ML estimates for possibly hypothetical materials (not first-principles results):

monoclinic WO₃ (P2₁/c), H interstitial
functional: ML-r2SCAN with HSE06 band edges
remark: further charges may be stable
ε(+/0) − Ev: 3.0 eV

non-crystalline Te₀.₄₂As₀.₂₉Pd₀.₁₉Sb₀.₁
functional: ML-r2SCAN+rVV10
remark: a learned potential made the glass
elastic modulus: 28 GPa

trigonal ThAlGe₂ (101̄2) surface (P3̄m1)
functional: ML-r²SCAN
E_surf: 0.8 J/m2

non-crystalline Al₀.₄₄B₀.₂₆Na₀.₂₅Ge₀.₀₅O₁.₂₈
functional: ML-r2SCAN+rVV10
remark: a learned potential made the glass
density (d): 2.6 g cm⁻³

InN/Al₀.₉₃₇₅Ga₀.₀₆₂₅N heterojunction grown on GaN(101̄0)
functional: ML-HSE06 + spin-orbit coupling
remark: this method failed a lab check
valence band offset ΔEv (positive if lower in Al₀.₉₃₇₅Ga₀.₀₆₂₅N): 1.3 eV

cubic HfV₃C₄ (Pm3̄m)
functional: ML-GGA-PBEsol
bulk resistivity at room temperature: 50 μΩ cm

rhombohedral GaAlSb₂ (R3m), Si substitutional on Al
functional: ML-r2SCAN+rVV10 with HSE06 band edges
remark: further charges may be stable
ε(+/0) − Ev: 1.0 eV

amorphous As23S40Te37
functional: ML-r2SCAN+D3
remark: a learned potential made the glass
E_form: 0.0 eV/atom

Ti₂Ga/BeTe(110) Schottky junction
functional: ML-r²SCAN
energy per unit interface area: 0.7 J/m2

orthorhombic Li₂ZrO₃ (Immm)
functional: ML-HSE
remark: without LO-TO splitting
highest Γ-point phonon frequency: 649 cm⁻¹

orthorhombic LaScPt₂ (Amm2)
functional: ML-r²SCAN
K0: 104 GPa

monoclinic Na₂Al₂NpO₆ (C2/m)
functional: ML-r²SCAN
average electron effective mass: 13 m_e